Learned estimates of DFT results.

monoclinic CaMgC3 (No. 11), (30-1) surface, from the bulk band edges
functional: ML-HSE06 hybrid DFT
CBM depth below vacuum: 1.85 eV

HfTi7Al8 (Fm-3m)
functional: ML-r2SCAN meta-GGA
phonon free energy at 298 K: 11 meV per atom

tetragonal Sb2LaAg3Sn4 (No. 115)
functional: ML-r2SCAN meta-GGA
interband contribution to ε_2 at 2 eV: 21.7

Sc4Zn3Ru (Pm-3m)
functional: ML-r2SCAN meta-GGA
theoretical density: 5.55 g/cm^3

Sr2Ag3Bi6Pd3 (Ima2)
functional: ML-r2SCAN meta-GGA
density of states at the Fermi level: 0.377 per eV per atom

Nb6WGa (Pm-3)
functional: ML-r2SCAN meta-GGA
transverse sound velocity: 2.82 km/s

tetragonal SrPtSb2Ge (No. 107)
functional: ML-r2SCAN meta-GGA
elastic stiffness constant C33: 119 GPa

SrCa3Mg4Be4As8 (Cmc21)
functional: ML-HSE06 hybrid DFT
estimated band gap including spin-orbit coupling: 1.41 eV